Predictions of a model fitted to DFT for known or invented materials.

We ran ML-r2SCAN on Ca4As2O (I4/mmm, #139) (remark: without LO-TO splitting) and found that its highest zone-center phonon frequency is 416 cm-1.
We ran ML-r²SCAN+rVV10 on a CaTh2As3(010) slab (Immm, #71) and found that its work function is 3.12 eV.
We ran ML-r²SCAN+rVV10 with HSE06 band edges on a monoclinic Ga2O3(100)/CaZrO3(010) stack and found that its valence offset (film less substrate) is -0.19 eV.
When amorphous Si87Cu13 oxide is calculated with ML-r²SCAN with HSE06's shift (remark: a learned potential made the glass; this method failed a lab check), the predicted Tauc gap is 5.22 eV.
We ran ML-r2SCAN on a-Ni76P14B10 (remark: a learned potential made the glass; the modulus is about 15% above a fully relaxed glass's) and found that its Young's modulus is 122 GPa.
We ran ML-HSE06 on a Li2MnHfO4(101) slab (P41, #76) (from the bulk band edges) and found that its ionization energy is 4.85 eV.
We ran ML-r²SCAN+rVV10 on the monolayer WSe2/Cu(111) interface and found that its unrelaxed work of separation is 0.78 J/m².
We ran ML-r2SCAN on a Rb2LiYH6(20-3) slab (P-1, #2) and found that its ionization energy is 4.52 eV.
When amorphous Ta51Al36Ti13 oxide is calculated with ML-r²SCAN+rVV10 (remark: a learned potential made the glass), the Young's modulus is 107 GPa.
We ran ML-r²SCAN+rVV10 on the (001) face of Na2HfO3 (sodium hafnate) (Pnma, #62) and found that its ionization energy is 4.97 eV.
We ran an ML model of the study of a defect (r²SCAN, against HSE06's band edges) on the point defect H_{i} in Na3LiBe4Sb4 (P-3m1, #164) (remark: further charges may be stable) and found that its defect's formation energy in mid-gap, under the growth that favours it is 0.99 eV.
We ran an ML model of a dielectric-dependent hybrid with spin–orbit coupling on CaSnO3/PbHfxTi1−xO3 (x = 0.5) on a (001) LaScO3 substrate (remark: this method failed a lab check) and found that its hole barrier from the first layer into the second is -1.64 eV.
We ran ML-r2SCAN on Zr3Zn4Cu4S5O11 (C2/c, #15) and found that its predicted band gap is 0.65 eV.
We ran ML-r2SCAN on Bi2NiO4 (P31, #144) and found that its shear modulus is 28.1 GPa.
When the point defect V_{Sr}× in Sr3Ni13B2 (P6/mmm, #191) (Sr-rich) is calculated with ML-r2SCAN, the formation energy is 2.61 eV.
When ScNi on BP(001) is calculated with ML-r²SCAN with HSE06 band edges (remark: this method failed a lab check), the electron barrier is 0.79 eV.